The numbers that follow are not calculations or measurements: all are machine-learned estimates of what the specified method would give. Some random noise has been added.

With the ML-r2SCAN functional, the segregation energy for an extra vanadium atom between lattice sites placed at the amorphous Si0.6Ca0.4O1.16N0.29-on-SiGe(001) interface (remark: an idealized interface; a learned potential made the glass) works out to -2.07 eV.
With exchange and correlation described by ML-r2SCAN, the interface segregation energy for B on the Si sublattice at the junction of Ni2Ge and Si(110) (remark: an idealized interface) is about -0.3 eV.
ML-r2SCAN predicts the dopant segregation energy (best interface site relative to the semiconductor interior, negative if the interface is preferred) for a single O interstitial in the interfacial region of Ni2Si/Ge(111) (remark: an idealized interface) to be -0.33 eV.
The interfacial segregation energy that ML-r2SCAN assigns to O at an interstitial site at the buried interface of V3Si-covered SiGe(110) (remark: an idealized interface) is -1.5 eV.
The segregation energy (minimum dopant energy over interface sites minus its energy within the semiconductor) obtained with ML-r2SCAN for CaGe on Si(110) with the N_i defect at the interface (remark: an idealized interface) is about -2.24 eV.
For interstitial Pt at the Si(111) face beneath a layer of Hf5Ge3 (Mn5Si3 type) (remark: an idealized interface), the ML-r2SCAN segregation energy (negative when the best interface site is more stable than a site inside the semiconductor) is -3.23 eV.
Going by ML-r2SCAN, the segregation energy for the amorphous AlO1.29N0.14/Si(001) interface with a single Ti interstitial (remark: an idealized interface; a learned potential made the glass) should be about -0.25 eV.
For Mo at an interstitial site at the plane of contact between Sc3Si5 and SiGe(110) (remark: an idealized interface), the minimum segregation energy (interface minus semiconductor interior, at the most favourable site) at the ML-r2SCAN level of theory is -2.2 eV.
Turning to a single W interstitial at the interface of RuO2 on Si(110) (remark: an idealized interface), the ML-r2SCAN segregation energy (dopant energy at the best interface site minus that inside the semiconductor) amounts to -0.95 eV.
Within ML-r2SCAN, the interface segregation energy (lowest-energy interface site minus semiconductor bulk site) for an interstitial Zr atom at the boundary between Ge(001) and a film of YSn3 (relaxed from COD 4343790) (remark: an idealized interface) comes to -2.5 eV.
